Predictions of a model fitted to DFT for real and hypothetical materials (not simulated directly):

Calculations on MoNa3Br7 (#8) with ML-r2SCAN+U+rVV10 yield an electron effective mass m* of 5.2 mₑ.

Calculations on ZnBe3Se4 (P-43m) with ML-r2SCAN+rVV10, averaged at 300 K yield a mean hole effective mass mh* of 0.62 mₑ.

Calculations on amorphous Ni54Al27B19 oxide with ML-r2SCAN+rVV10 (remark: a learned potential made the glass) yield a modulus of elasticity of 104 GPa.

Calculations on Hg0.0625Zn0.5Cd0.4375Se/In0.1875Al0.8125P on GaAs0.375P0.625(001) with ML-HSE06 + spin-orbit coupling (remark: this method failed a lab check) yield a CBO (second layer relative to the first layer) of 0.35 eV.